Estimated by a model fitted to DFT

| formula | space group | system | method | remark | result |
|---|---|---|---|---|---|
| 4H-SiC | - | Cl_C-N_C pair | ML-predicted HSE06 | - | complex binding energy with E_F at the conduction band's bottom 0.82 eV |
| monoclinic HfO2 | P21/c | interstitial H next to interstitial Li | ML-estimated HSE06 | - | binding energy with pair and constituents neutral 3.36 eV |
| monoclinic ZrO2 | P21/c | nearest-neighbor pair of tungsten substituting for zirconium and tellurium replacing an oxygen atom | estimated HSE06 | shallow levels aren't counted | transition level for +4/+2 relative to the VBM 1.38 eV |